Machine-learning estimates, not calculations

Task: estimate the estimated r2SCAN+rVV10 result for Fd-3m Pd13Te3(111) on R-3m Ca2AsI(0001) (remark: this method failed a lab check: work of separation).
Answer: work of separation 0.79 J/m²

Task: estimate the estimated r2SCAN+rVV10 result for Ag(111) on top of MnPd(001).
Answer: work of separation 2.46 J/m²

Task: estimate the estimated r2SCAN+rVV10 result for cubic ZrO2(110) on top of YNiBi(110).
Answer: work of separation 1.49 J/m²

Q: What does estimated r2SCAN+rVV10 give for Zr3Al3C5(0001) on top of Sn(100)?
A: The work of separation is 2.08 J/m².

Task: estimate the estimated r2SCAN+rVV10 result for YOF(0001) on top of TlErS2(0001).
Answer: work of separation 0.21 J/m²

Task: estimate the estimated r2SCAN+rVV10 result for Cu2O(111) on top of HfS2(0001).
Answer: work of separation 0.74 J/m²

Task: estimate the estimated r2SCAN+rVV10 result for Li3Sb(110) on top of Mg2Si(110).
Answer: work of separation 1.67 J/m²

Q: What does estimated r2SCAN+rVV10 give for LaGa2(10-11) on top of HfS3(001) (remark: this method failed a lab check: work of separation)?
A: The work of separation is 1.04 J/m².

Task: estimate the estimated r2SCAN+rVV10 result for LaCrO3(001) on top of PtO2(100).
Answer: work of separation 3.19 J/m²

Task: estimate the estimated r2SCAN+rVV10 result for F-43m LuNiSb(100) on F-43m BP(100).
Answer: work of separation 2.74 J/m²

Q: What does estimated r2SCAN+rVV10 give for Au(111) on top of BaHCl(001) (remark: this method failed a lab check: work of separation)?
A: The work of separation is 0.5 J/m².

Q: What does estimated r2SCAN+rVV10 give for ZrH2(112) on top of Ti3AlN(100)?
A: The work of separation is 2.28 J/m².

Q: What does estimated r2SCAN+rVV10 give for Tl(10-11) on top of FeCo(110)?
A: The work of separation is 2.09 J/m².

Task: estimate the estimated r2SCAN+rVV10 result for TaN(10-10) (P-62m) on top of Zr3AlN(001).
Answer: work of separation 3.99 J/m²

Task: estimate the estimated r2SCAN+rVV10 result for cubic C(111) on top of Bi2Te3(0001).
Answer: work of separation 1.04 J/m²

Task: estimate the estimated r2SCAN+rVV10 result for HgPo(100) on top of PtIn2(110).
Answer: work of separation 1.35 J/m²